According to ML-r2SCAN+rVV10, Ca3Cd2P4 (C2/m) has a plasma energy ħω_p of 1.00 eV.

According to ML-r2SCAN+rVV10 with HSE06 band edges, a Te-on-Mg antisite defect in ordered Cd0.75Mg0.25Te (I-42m) (remark: further charges may be stable) has a (+/0) charge transition level above the VBM of 0.59 eV.

According to ML-DFT (r2SCAN), Pd6NiIn (P4/mmm) has a predicted Eg of 0.00 eV.

According to ML-DFT (r2SCAN), Cs3MoReO8 (R3m) has a heat of formation of -2.17 eV/atom.

At the ML-r2SCAN+rVV10 with HSE06 band edges level, P4/mbm RbAlF4(100) on Fd-3m Si(100) shows a valence band step from Si to RbAlF4 of -6.28 eV.

At the ML-DFT (r2SCAN) level, ZrTi/amorphous SiO2 (remark: a learned potential made the glass; this method failed a lab check) shows an EWF of 3.67 eV.

At the ML model of a learned potential level, amorphous Si93La7 oxide shows a density ρ of 2.45 g/cc.

At the ML-r2SCAN+rVV10 with HSE06 band edges level, TiN(001)/cubic perovskite-structured KMgF3(110) shows an n-type SBH of 1.99 eV.

According to ML-r2SCAN+rVV10, a-Zr0.38Nb0.24Hf0.24La0.14O2.05 (remark: a learned potential made the glass) has an energy of formation of -3.50 eV/atom.

At the ML-DFT (r2SCAN) level, the Zr2Rh/CdTe(001) metal-semiconductor junction shows an interfacial energy γ of 0.06 J/m^2.

According to ML-HSE06 + spin-orbit coupling, Si0.25Ge0.6875Sn0.0625/Si0.15625Ge0.84375 on Ge(001) (remark: this method failed a lab check) has a conduction band step from Si0.25Ge0.6875Sn0.0625 to Si0.15625Ge0.84375 of 0.00 eV.

According to ML-r2SCAN+rVV10, a neutral Na vacancy in Na2HgSiTe4 (I-42m) (Na-rich) has a formation enthalpy of 1.95 eV.

At the ML-DFT (r2SCAN) level, the Zr5Si3/BAs(001) metal-semiconductor junction shows an interfacial energy γ of 0.61 J/m^2.

According to ML-DFT (r2SCAN), largely disordered LaRe/amorphous Al2O3, with 7 interfacial O atoms per nm² (remark: a learned potential made the glass; this method failed a lab check) has an EWF of 3.00 eV.

At the ML-DFT (r2SCAN) level, K4PbO4 (P-1) shows a compression modulus of 34.0 GPa.

According to ML-DFT (r2SCAN), AgCa4(AsO4)3 (I-42d) has a hole mass of 11.0 m0.

According to ML-DFT (r2SCAN), the (110) facet of ZrWAl (C2/m) has a surface energy of 2.21 J/m^2.

According to ML-hybrid DFT (HSE06), N replacing O in ordered Ba0.5Ca0.5O (Pnma) (remark: further charges may be stable) has a (0/-) charge transition level above the VBM of 2.18 eV.

At the ML-DFT (r2SCAN) level, dilute-limit Mo incorporation in W (tungsten) (Im-3m) shows an impurity solution energy relative to its pure element of -0.11 eV.

According to ML-r2SCAN+rVV10, monolayer BiOBr on HfTe2 has an unrelaxed W_sep of 0.20 J/m^2.

At the ML-hybrid DFT (HSE06) level, an As-on-Sr antisite defect in Sr2GeAs4 (I-42d) (remark: further charges may be stable) shows a (+/0) charge transition level above the VBM of 0.55 eV.

According to ML-r2SCAN with HSE06 band edges, the ZrGa2/c-BN(110) metal-semiconductor junction (remark: this method failed a lab check) has an n-type SBH of 2.89 eV.

At the ML-r2SCAN+rVV10 with HSE06 band edges level, Pb(111)/wurtzite-structured BeO(11−20) shows an n-type SBH of 4.61 eV.

According to ML-r2SCAN+rVV10, Zn2SnP2Te (I-4m2) (remark: without LO-TO splitting) has a maximum zone-center phonon frequency (no LO-TO splitting) of 353 1/cm.